Estimates for ideal, clean interfaces

{"formula": "Fd-3m Pd13Te3(111) on P63/mmc Mg(10-10)", "xc": "ML-estimated r2SCAN+rVV10", "work of separation (WoS) [J m⁻²]": 3.22}
{"formula": "Fm-3m ScSb(100) on Pm-3m FeRh(110)", "xc": "ML-estimated r2SCAN+rVV10", "work of separation (WoS) [J m⁻²]": 2.29}
{"formula": "film of P63/mmc Ti2AlC(0001) on Fm-3m Rh(100)", "xc": "ML-estimated r2SCAN+rVV10", "work of separation (WoS) [J m⁻²]": 6.37}
{"formula": "film of P6/mmm AlB2(10-11) on P-3m1 Sc2C(0001)", "xc": "ML-estimated r2SCAN+rVV10", "work of separation (WoS) [J m⁻²]": 3.16}
{"formula": "film of P4/mmm TaRu(111) on Cmcm CrB(111)", "xc": "ML-estimated r2SCAN+rVV10", "work of separation (WoS) [J m⁻²]": 4.58}
{"formula": "film of Cmcm SrSn(001) on P-62m TaN(10-10)", "xc": "ML-estimated r2SCAN+rVV10", "work of separation (WoS) [J m⁻²]": 2.42}
{"formula": "film of Fd-3m LuIr2(110) on C2/m BiSe2(100)", "xc": "ML-estimated r2SCAN+rVV10", "remark": "this method failed a lab check: work of separation", "work of separation (WoS) [J m⁻²]": 2.75}
{"formula": "film of Fm-3m Pb(100) on Fm-3m LaMg3(100)", "xc": "ML-estimated r2SCAN+rVV10", "work of separation (WoS) [J m⁻²]": 1.63}